# Output of a DFT surrogate for real and hypothetical materials (not simulated directly)

Crystal	Symmetry	Case	Method	Remark	Result
Co2 La2 Sn1	C2/c, No. 15	-	ML-r²SCAN	-	B0 63 GPa
In	I4/mmm	dilute Ag solute	ML-r²SCAN	-	ΔH_sol (elemental solute reference) 0.30 eV
amorphous Mo36Sn64	-	-	ML-r²SCAN	a learned potential made the glass; the modulus is about 15% above a fully relaxed glass's	Young's modulus 70 GPa
Mo3O4(OH)2	P21/c	-	ML-r2SCAN+U and HSE06	-	static relative permittivity 10.7
Ge2 Ni2 Y3	Immm, No. 71	-	ML-r²SCAN	-	plasma energy 2.67 eV
a-Si0.95B0.05O0.83N0.76	-	-	ML-r2SCAN+rVV10	a learned potential made the glass	energy of formation ΔEf -1.92 eV/atom
Ba1 Hg1 S7 Sn5 Te1	R3, No. 146	-	ML-r2SCAN+rVV10	-	effective mass of holes 1.23 mₑ
S4 Se1 Y3	P-6m2, No. 187	-	ML-GGA-PBEsol	-	G 30.5 GPa
Li2MnU2(C2O4)6·4H2O	P-1, No. 2	-	ML-r2SCAN+U	-	G 17.1 GPa
Ru3Ag/HfO2	-	-	ML-r²SCAN	a learned potential made the glass; this method failed a lab check	effective workfunction Φ_eff 4.11 eV
Al5 Co9 Pt27 Y6	Cm, No. 8	-	ML-r²SCAN	-	E_form -0.75 eV/atom
beta-Li3BN2	-	Hf dopant on a N site (Hf_N)	ML-r2SCAN with HSE06 band edges	further charges may be stable	(+1/0) charge transition level above the VBM 2.58 eV